Rough figures, taken from calculations and perturbed at random

Calculations on Ge on Zr's site next to Nb on Zr's site in monoclinic ZrO2 (P21/c) with approximate HSE06 yield a binding energy (Ge_{Zr}⁰ + Nb_{Zr}⁺¹ ⇌ (Ge_{Zr}–Nb_{Zr})⁺¹, positive if bound) of 0.08 eV. Calculations on C substituting for Si adjacent to P substituting for Ge in zinc-blende Si0.5Ge0.5 (ordered alloy) with approximate HSE06 (remark: C_Si–P_Ge(+1) can rearrange into a lower defect; C_Si(0) can rearrange into a lower defect) yield a binding energy (C_{Si}⁰ + P_{Ge}⁺¹ ⇌ (C_{Si}–P_{Ge})⁺¹, positive if bound) of -0.51 eV. Calculations on C substituting for S adjacent to Nb substituting for W in 2H-tungsten disulphide with approximate HSE06 yield a binding energy (EF = Ev + Eg/2, positive if bound) of -0.51 eV. With approximate HSE06, we obtain for Ga substituting for Mg adjacent to Na substituting for Mg in magnesia (MgO) (Fm-3m) a binding energy (neutral pair from neutral constituents, positive if bound) of 6.1 eV. Calculations on C substituting for O adjacent to H in an interstitial position in bixbyite indium sesquioxide (Ia-3) with approximate HSE06 (remark: the host may rearrange around C_O–H_i(+5); C_O–H_i(+5) may not be converged; the host may rearrange around C_O(+4)) yield a binding energy (C_{O}⁺⁴ + H_{i}⁺¹ ⇌ (C_{O}–H_{i})⁺⁵, positive if bound) of -0.79 eV. With approximate HSE06, we obtain for B substituting for C adjacent to Mg substituting for Si in 4H-carborundum (remark: B_C–Mg_Si(+3) can rearrange into a lower defect; B_C–Mg_Si can rearrange into a lower defect) a binding energy (p-type limit, EF = Ev, positive if bound) of 3.38 eV. With approximate HSE06, we obtain for La substituting for Al adjacent to Zn substituting for Al in alpha-aluminium oxide (R-3c) (remark: La_Al–Zn_Al(+3) may not be converged; the host may rearrange around La_Al–Zn_Al(+3)) a binding energy (La_{Al}⁺² + Zn_{Al}⁺¹ ⇌ (La_{Al}–Zn_{Al})⁺³, positive if bound) of 0.25 eV. With approximate HSE06, we obtain for Ca substituting for Hf adjacent to Sc substituting for Hf in monoclinic hafnium dioxide (remark: the host may rearrange around Ca_Hf–Sc_Hf(-1); the host may rearrange around Ca_Hf(0)) a binding energy (Ca_{Hf}⁰ + Sc_{Hf}⁻¹ ⇌ (Ca_{Hf}–Sc_{Hf})⁻¹, positive if bound) of 0.48 eV.